Machine-learning estimates, not calculations

alpha-alumina, S–La defect pair (S_O–La_Al) / ML-estimated DFT-HSE06 (remark: shallow levels aren't counted) / (4+/2+) CTL below the CBM: 7.25 eV